Surrogate-model predictions

At the surrogate HSE06 level, aluminum on the zirconium site next to tungsten on the zirconium site (AlZr–WZr) in monoclinic zirconium(IV) oxide shows a binding energy (positive if they attract) (Al_Zr(-1) + W_Zr(+1) → Al_Zr–W_Zr(0)) of 0.41 eV.
According to ML-HSE06, fluorine on the oxygen site next to manganese on the titanium site (FO–MnTi) in anatase (titanium(IV) oxide) has a binding energy (positive if they attract) (F_O(+1) + Mn_Ti(+2) → F_O–Mn_Ti(+3)) of -0.28 eV.
At the estimated HSE06 level, chlorine on the arsenic site next to interstitial beryllium (Cl(As)–Be(i)) in zinc-blende gallium monoarsenide (space group F-43m, cubic) shows a binding energy (positive if they attract) (between neutral defects) of 0.9 eV.
According to ML-HSE06, gallium on the aluminum site next to tellurium on the oxygen site (GaAl–TeO) in alpha-aluminum(III) oxide (space group R-3c, rhombohedral) has a binding energy (positive if they attract) (Fermi level at the valence band's top) of 0.43 eV.
According to estimated HSE06, chlorine on the nitrogen site next to interstitial potassium (Cl(N)–K(i)) in wurtzite gallium mononitride (space group P63mc, hexagonal) has a binding energy (positive if they attract) (Cl_N(+2) + K_i(+1) → Cl_N–K_i(+3)) of -0.89 eV.
According to ML-predicted HSE06, Cl on Ge's site next to S on Ge's site in diamond-cubic Ge (space group Fd-3m) has a binding energy (positive if they attract) (Fermi level at the conduction band's bottom) of 1.12 eV.
According to ML-estimated HSE06, nitrogen on the oxygen site next to tungsten on the tin site (NO–WSn) in rutile tin(IV) oxide has a binding energy (positive if they attract) (N_O(0) + W_Sn(+2) → N_O–W_Sn(+2)) of 0.22 eV.
At the ML-HSE06 level, germanium on the magnesium site next to zirconium on the magnesium site (GeMg–ZrMg) in rock-salt magnesium monoxide shows a binding energy (positive if they attract) (Fermi level at the conduction band's bottom) of 1.32 eV.
At the estimated HSE06 level, a missing oxygen atom next to interstitial nickel (v(O)–Ni(i)) in A-type lanthanum sesquioxide shows a binding energy (positive if they attract) (v_O(-2) + Ni_i(-1) → v_O–Ni_i(-3)) of 0.95 eV.
At the surrogate HSE06 level, gallium on the nitrogen site next to magnesium on the silicon site (GaN–MgSi) in β-trisilicon tetranitride shows a binding energy (positive if they attract) (Ga_N(+3) + Mg_Si(0) → Ga_N–Mg_Si(+3)) of 5.59 eV.
According to ML-HSE06, sodium on the hafnium site next to oxygen on the hafnium site (NaHf–OHf) in hafnium(IV) oxide (HfO2) (space group Pca21, orthorhombic) has a binding energy (positive if they attract) (Na_Hf(-1) + O_Hf(0) → Na_Hf–O_Hf(-1)) of 1.71 eV.
According to ML-estimated HSE06, a missing zinc atom next to interstitial sodium (v(Zn)–Na(i)) in zinc-blende ZnSe has a binding energy (positive if they attract) (between neutral defects) of 2.66 eV.